Crystal  Symmetry  System  Theory  Remark  Result
Zr₄CuC₂  P6₃/mmc  -  ML-r²SCAN  -  formation energy -0.56 eV per atom
PrZnPO  R3̄m  praseodymium on the zinc site, at the chemical potential limit most favorable to the defect  ML-r2SCAN with HSE06 band edges  further charges may be stable  formation energy with Fermi level in mid gap 2.66 eV
Tb2Ge2O7  Fd-3m  neutral O vacancy, O-rich  ML-r²SCAN  -  formation energy 5.45 eV
Ca₂MnSe₃  Pnma  -  ML-HSE06, on the structure from r2SCAN+rVV10  -  electronic permittivity in HSE06 5.62
TiV₂As₄  Cm  (001) surface  ML-RPBE  -  adsorption energy of Cl by RPBE -0.66 eV
NaNiS6  Cc  -  ML-r2SCAN+rVV10  -  shear modulus 9.7 GPa
Al₃BC₃  Imm2  (011) surface  an ML model of the study of adsorption in HSE06 (starting from r2SCAN's structures)  -  adsorption energy of S by HSE06 -1.34 eV
ScTe2  R-3m  -  ML-r2SCAN+rVV10  -  bulk modulus 28.0 GPa
BaGeO3/K0.5Na0.5Ta0.5Nb0.5O3 on BiSc0.25In0.75O3(001)  -  -  an ML model of a dielectric-dependent hybrid + spin-orbit coupling  this method failed a lab check  electron barrier from the first layer into the second 1.36 eV
CdMg₂Se₃  Fdd2  (010) surface  ML-r2SCAN+rVV10  -  surface energy 0.56 J/m²
Sc₂AuGa₂  P4/mbm  -  ML-r²SCAN  -  shear modulus 60 GPa
SrBi₂O₄(100) covered by Ti(101̄1)  -  -  ML-r2SCAN+rVV10  this method failed a lab check  work of separation 2.59 J/m²
BN  F-43m  B migration by the vacancy mechanism, charge: 3, path: the easiest  ML-r2SCAN on a learned potential's paths  -  migration barrier 3.71 eV
ordered In₀.₂₅Al₀.₇₅N  Cm  indium-site vacancy  ML-r2SCAN with HSE06 band edges  further charges may be stable  transition level above valence band (+1/0) 1.18 eV
CeHoTa3V2PbO14  P1  -  ML-HSE06  4f levels left out  predicted band gap 2.00 eV
KSrBi  Pnma  -  ML-r2SCAN, quasi-harmonic to first order  -  mean linear thermal expansion at 300 K by r2SCAN 20.5 10⁻⁶/K
β-Al₁.₂₅In₀.₅Ga₀.₂₅O₃/β-Al₀.₂₅In₀.₂₅Ga₁.₅O₃ heterojunction, pseudomorphic on β-Al₀.₇₅Ga₁.₂₅O₃(010)  -  -  an ML model of a dielectric-dependent hybrid + spin-orbit coupling  this method failed a lab check  electron barrier from the first layer into the second -0.38 eV
Sc₃Y  P2/m  (302̄) surface  ML-r²SCAN  -  adsorption energy of S by r2SCAN -3.88 eV
NdTaO4  P-3m1  Ta vacancy, in the growth that favours it most  ML-r2SCAN with HSE06 band edges  further charges may be stable  formation energy with Fermi level in mid gap 3.75 eV
CaInO(BO₃)  P1̄  -  ML-r²SCAN  -  mean electron effective mass 0.49 electron masses
Ir2Rh12P7  P-6  -  ML-r²SCAN  -  resistivity at 300 K 108 μΩ cm
amorphous 52Ta₂O₅–29Al₂O₃–19Nb₂O₅ (mol%)  -  -  ML-r2SCAN with HSE06's shift  a learned potential made the glass; this method failed a lab check  predicted Tauc gap 4.51 eV
Mg₁₃Al₂O₁₆  I4̄2m  -  ML-r²SCAN  -  mean electron effective mass 0.40 electron masses
Ba₅Au₂O₈  I4/mmm  (101) surface  ML-r2SCAN+rVV10  -  ionization potential 4.12 eV
Rb₃Na₄Al₃Pd₅F₂₆  R3  -  ML-r²SCAN  -  static dielectric constant 6.7
Ti3Co on amorphous ZrO2  -  -  ML-r²SCAN  a learned potential made the glass  unrelaxed work of separation 4.21 J/m²
Ta3SiI4Br3  P63mc  -  ML-r2SCAN+rVV10  -  shear modulus 14.6 GPa
CdLaAgTe₃  P2₁/m  -  ML-r2SCAN+rVV10  -  hole mass 0.62 m_e
amorphous Si67Ir33 oxynitride with 32% N  -  -  ML-r2SCAN+rVV10  a learned potential made the glass  formation energy -1.97 eV/atom
W₂C(101)–Ga(010) interface  -  -  ML-r2SCAN+rVV10  this method failed a lab check  work of separation 3.00 J/m²
PbTiO₃/BaZr₀.₅Ge₀.₅O₃ heterojunction, pseudomorphic on SrHf₀.₂₅Ti₀.₇₅O₃(001)  -  -  an ML model of a dielectric-dependent hybrid + spin-orbit coupling  this method failed a lab check  electron barrier from the first layer into the second 2.52 eV
Au3NbTe4  P-43m  -  ML-r2SCAN and r2SCAN+rVV10  -  static dielectric constant 10.7